Hf3Sc on amorphous Al2O3 was studied in ML-r2SCAN (remark: a learned potential made the glass), where its unrelaxed work of separation equals 4.06 J/m².
Within ML-r2SCAN, Ca$_3$Mo deposited on a-ZrO$_2$ (remark: a learned potential made the glass) is found to have a unrelaxed work of separation of 3.43 J/m².
Within ML-r2SCAN, NiHf deposited on a-SiO$_2$ (remark: a learned potential made the glass) is found to have a unrelaxed work of separation of 2.25 J/m².
InSi$_3$ deposited on a-HfO$_2$ was studied in ML-r2SCAN (remark: a learned potential made the glass), where its unrelaxed work of separation equals 1.45 J/m².